W (110)–rock salt-type KBr (110) interface by ML-r2SCAN+rVV10 with HSE06 band edges -> E_c − E_F at the interface 1.74 eV
Mo(110) on KBr(110) (rock salt structure) by ML-r2SCAN+rVV10 with HSE06 band edges -> E_c − E_F at the interface 1.47 eV
TiAl(101) on ZnTiO3(0001) (ilmenite structure) by ML-r2SCAN+rVV10 with HSE06 band edges -> E_c − E_F at the interface 0.84 eV
CoAl (110)–fluorite-type SrF2 (111) interface by ML-r2SCAN+rVV10 with HSE06 band edges -> E_c − E_F at the interface 3.18 eV
W (110)–scheelite-type SrMoO4 (112) interface by ML-r2SCAN+rVV10 with HSE06 band edges -> E_c − E_F at the interface 0.84 eV
Sb (0001)–fluorite-type SrF2 (111) interface by ML-r2SCAN+rVV10 with HSE06 band edges -> E_c − E_F at the interface 4.14 eV
W(110) on BaF2(111) (fluorite structure) by ML-r2SCAN+rVV10 with HSE06 band edges -> E_c − E_F at the interface 2.89 eV
Be (0001)–Ca-terminated orthorhombic perovskite-type CaZrO3 (010) interface by ML-r2SCAN+rVV10 with HSE06 band edges -> E_c − E_F at the interface 1.84 eV
Pd (001)–HfO2 (101) (tetragonal zirconia type) interface by ML-r2SCAN+rVV10 with HSE06 band edges -> E_c − E_F at the interface 2.96 eV
La (111)–monoclinic tungsten trioxide-type WO3 (−101) interface by ML-r2SCAN+rVV10 with HSE06 band edges -> E_c − E_F at the interface -0.02 eV
K (110)–rock salt-type KCl (001) interface by ML-r2SCAN+rVV10 with HSE06 band edges -> E_c − E_F at the interface 0.87 eV
Cr (110)–M′-fergusonite-type YTaO4 (010) interface by ML-r2SCAN+rVV10 with HSE06 band edges -> E_c − E_F at the interface 1.13 eV
Cr(110) on Ga2O3(100) (β-gallia structure) by ML-r2SCAN+rVV10 with HSE06 band edges -> E_c − E_F at the interface 0.16 eV
Fe (110)–Ca-terminated orthorhombic perovskite-type CaSnO3 (010) interface by ML-r2SCAN+rVV10 with HSE06 band edges -> E_c − E_F at the interface 0.27 eV
Rh (111)–bixbyite-type Y2O3 (110) interface by ML-r2SCAN+rVV10 with HSE06 band edges -> E_c − E_F at the interface 2.73 eV
TiAl (101)–rutile-type MgF2 (101) interface by ML-r2SCAN+rVV10 with HSE06 band edges -> E_c − E_F at the interface 2.67 eV